Surrogate-model predictions for possibly hypothetical materials (not first-principles results)

Fe5Co6Ge in Immm | ML-r²SCAN | plasma energy ħω_p: 5.5 eV
HfRbTe2 in P-3m1, trigonal | ML-r²SCAN+rVV10, from the Fermi surface | average plasma frequency ωp: 3.1 eV
Ni6Cu5Ti in I4/mmm, tetragonal | ML-r²SCAN | plasma energy ħω_p: 3.8 eV
Fe3GaAl4Ti6Zr3 in P4/mmm, tetragonal | ML-r²SCAN | plasma energy ħω_p: 2.3 eV
Mo6Sn12CeSe23 in R-3, rhombohedral | ML-r²SCAN | plasma energy ħω_p: 0.7 eV
ordered Ba1.5Ca1.5Pt in Cmcm, orthorhombic | ML-r²SCAN | plasma energy ħω_p: 1.9 eV
CeTeMoSe4 in P-31m, trigonal | ML-r²SCAN+rVV10 | plasma energy ħω_p: 1.4 eV
AuNiHf in Pnma, orthorhombic | ML-r²SCAN | plasma energy ħω_p: 3.6 eV
SnIrRuTa in F-43m, cubic | ML-r²SCAN | plasma energy ħω_p: 1.4 eV
Ac5Si3 in P63/mcm, hexagonal | ML-r²SCAN | plasma energy ħω_p: 1.9 eV
Ba8Bi12SbPt3Rh5 in C2, monoclinic | ML-r²SCAN+rVV10 | plasma energy ħω_p: 2.1 eV
BaPd4Sn12 in Im-3 | ML-r²SCAN | plasma energy ħω_p: 3.3 eV
ZnPdAu6 in P-4m2, tetragonal | ML-r²SCAN | plasma energy ħω_p: 7.0 eV
Ti5NiAs2 in I4/mcm | ML-r²SCAN | plasma energy ħω_p: 2.3 eV
Cu2Pt7Sr3 in R-3m, rhombohedral | ML-r²SCAN | plasma energy ħω_p: 3.1 eV
Bi2AlTi4 in I4/mcm, tetragonal | ML-r²SCAN | plasma energy ħω_p: 1.8 eV